Surrogate-model predictions for real and hypothetical materials (not first-principles results):

ML-r2SCAN+D3 run on amorphous Ge18As16Ga16Se33S17 (remark: a learned potential made the glass) finished: predicted electronic gap not counting tail states = 1.70 eV
ML-HSE06 run on MgO-doped SiO2 glass (13 mol% MgO) (remark: a learned potential made the glass) finished: predicted band gap including tail states = 5.82 eV
ML-HSE06 run on Se57S31Ga9Ge3 glass (remark: a learned potential made the glass) finished: predicted electronic gap not counting tail states = 2.12 eV
ML-r2SCAN run on SiO2-Y2O3-Sc2O3-BaO glass (molar ratio 79.1:6.8:6.2:7.9) (remark: a learned potential made the glass) finished: predicted band gap including tail states = 4.53 eV
ML-r2SCAN run on amorphous Si58Al31Sc11 oxide (remark: a learned potential made the glass) finished: predicted band gap including tail states = 4.35 eV
ML-HSE06 run on Sn58Te42 glass (remark: a learned potential made the glass) finished: predicted electronic gap not counting tail states = 1.26 eV
ML-HSE06 run on amorphous Ge42Te49Se9 (remark: a learned potential made the glass) finished: predicted electronic gap not counting tail states = 1.28 eV
ML-r2SCAN run on Si0.58Al0.36Y0.06O0.99N0.53 glass (remark: a learned potential made the glass) finished: predicted band gap including tail states = 3.51 eV
ML-HSE06 run on amorphous Sb77Mg23 oxide (remark: a learned potential made the glass) finished: predicted band gap including tail states = 3.59 eV
ML-HSE06 run on As44Te44S12 glass (remark: a learned potential made the glass) finished: predicted electronic gap not counting tail states = 1.50 eV
ML-HSE06 run on Al0.52Si0.48ON0.49 glass (remark: a learned potential made the glass) finished: predicted band gap including tail states = 4.39 eV
ML-HSE06 run on SiO2-Ta2O5 glass (molar ratio 83.7:16.3) (remark: a learned potential made the glass) finished: predicted band gap including tail states = 5.36 eV
ML-HSE06 run on Te53Ge31Ga9S7 glass (remark: a learned potential made the glass) finished: predicted electronic gap not counting tail states = 1.35 eV
ML-HSE06 run on Si0.75Ti0.25O1.38N0.41 glass (remark: a learned potential made the glass) finished: predicted band gap including tail states = 3.20 eV
ML-r2SCAN+D3 run on Te49Ge35Ga8Si8 glass (remark: a learned potential made the glass) finished: predicted electronic gap not counting tail states = 1.08 eV
ML-r2SCAN+D3 run on amorphous As14Ga8Sb10Se68 (remark: a learned potential made the glass) finished: predicted electronic gap not counting tail states = 1.38 eV
ML-r2SCAN+D3 run on amorphous Te31As19S50 (remark: a learned potential made the glass) finished: predicted electronic gap not counting tail states = 1.39 eV
ML-HSE06 run on Si0.53Sc0.37Mg0.1O1.38N0.22 glass (remark: a learned potential made the glass) finished: predicted band gap including tail states = 4.61 eV
ML-HSE06 run on amorphous Si₀.₇₄Sc₀.₁₇Mg₀.₀₅Al₀.₀₄O₁.₅₈₁N₀.₁₇₆ (remark: a learned potential made the glass) finished: predicted band gap including tail states = 4.86 eV
ML-r2SCAN+D3 run on amorphous Sb23Si15S53As9 (remark: a learned potential made the glass) finished: predicted electronic gap not counting tail states = 1.99 eV
ML-HSE06 run on La2O3-Y2O3-SiO2 glass (molar ratio 35.6:33.9:30.5) (remark: a learned potential made the glass) finished: predicted band gap including tail states = 5.14 eV
ML-r2SCAN run on Al2O3-Sc2O3-MgO glass (molar ratio 42.6:21.3:36.1) (remark: a learned potential made the glass) finished: predicted band gap including tail states = 4.05 eV
ML-r2SCAN+D3 run on amorphous Ge37Te11Se52 (remark: a learned potential made the glass) finished: predicted electronic gap not counting tail states = 1.40 eV
ML-r2SCAN run on amorphous Si65Sr35 oxynitride with 14% N (remark: a learned potential made the glass) finished: predicted band gap including tail states = 3.59 eV
ML-r2SCAN+D3 run on Se68As17Te12Si3 glass (remark: a learned potential made the glass) finished: predicted electronic gap not counting tail states = 1.45 eV
ML-HSE06 run on Se59Ga21Te14Si6 glass (remark: a learned potential made the glass) finished: predicted electronic gap not counting tail states = 1.83 eV
ML-r2SCAN run on amorphous Mg65Ta29Si6 oxide (remark: a learned potential made the glass) finished: predicted band gap including tail states = 3.96 eV
ML-HSE06 run on amorphous Ge34As20Se46 (remark: a learned potential made the glass) finished: predicted electronic gap not counting tail states = 1.85 eV
ML-r2SCAN+D3 run on amorphous As29Ge6Se57S8 (remark: a learned potential made the glass) finished: predicted electronic gap not counting tail states = 1.78 eV
ML-HSE06 run on Ge31Te30Se28S11 glass (remark: a learned potential made the glass) finished: predicted electronic gap not counting tail states = 1.70 eV
ML-HSE06 run on As52Se35Te9Ga4 glass (remark: a learned potential made the glass) finished: predicted electronic gap not counting tail states = 1.83 eV
ML-HSE06 run on Te51Ga28Ge21 glass (remark: a learned potential made the glass) finished: predicted electronic gap not counting tail states = 1.58 eV